Estimated by a model fitted to DFT

Q: What does ML-predicted r2SCAN+rVV10 give for Pnma ZrPtGe(001) on Cmcm AgCuS(100) (remark: this method failed a lab check: work of separation)?
A: The work of separation is 2 J/m².

Task: estimate the ML-predicted r2SCAN+rVV10 result for the cubic PtAl(111)/hexagonal GaS(0001) interface (remark: this method failed a lab check: work of separation).
Answer: work of separation 0.9 J/m²